Output of a DFT surrogate (not calculations):

Task: estimate the ML-HSE06 hybrid DFT result for the Br(Se) defect in cubic MgSe in F-43m (remark: further charges may be stable).
Answer: transition level ε(1+/0) measured from the VBM 3.60 eV

Q: What does ML-DD-RSH-CAM give for the H(i) defect in triclinic Na2Mo3Se4 in P-1 (remark: further charges may be stable)?
A: The transition level ε(1+/0) measured from the VBM is 1.01 eV.

Task: estimate the ML-HSE06 hybrid DFT result for the Cl(O) defect in monoclinic Sn3O4 in P21/c (remark: further charges may be stable).
Answer: transition level ε(1+/0) measured from the VBM 2.22 eV

Task: estimate the ML-DD-RSH-CAM result for La on Cs's site in Cs2TeI6 in P21/c (remark: further charges may be stable).
Answer: transition level ε(1+/0) measured from the VBM 1.79 eV